Estimated by a model fitted to DFT

surrogate HSE06 gives one F atom in place of a host Si atom next to the Sc_Si substitutional defect in 4H-SiC an equilibrium binding energy at mid-gap of 1.36 eV. surrogate HSE06 gives a complex of silver on the hafnium site and nitrogen substituting for oxygen in monoclinic HfO2 (space group P21/c) a charge-conserving binding energy for Ag_Hf(-1) + N_O(-1) → Ag_Hf–N_O(-2) of 1.32 eV.